Machine-learning estimates, not calculations

Within estimated r²SCAN+rVV10, monoclinic Ni5Ge3 (100) on orthorhombic yttrium monosilicide (010) is found to have a work of separation of 3.2 J/m².
tetragonal CoPt (001) on rock-salt indium monotelluride (111) was studied in estimated r²SCAN+rVV10, where its work of separation equals 2.5 J/m².